Estimates, from a fitted model

Columns: ML-estimated highest phonon frequency ω_max [cm⁻¹]; ML-estimated mean atomic volume [Å³ per atom]; ML-estimated bulk modulus [gigapascals]; ML-estimated heat of formation [eV atom⁻¹]
TbMn0.25I0.75O3: 700 14.85 102 -2.41
MnRhSe3: 245 19.17 75 -0.59
Cs6MgRe3Cl20: 369 29.4 15.1 -1.64
Ca2PHO5: 2455 11.75 77 -2.91
Li3Cs10Cu2In3Br26: 275 34.4 13.0 -1.60
Ca4Br6S: 269 29.0 27.0 -2.33
MoCoP2: 467 13.02 198 -0.62
NaFeAsHO5: 1733 11.18 73 -1.61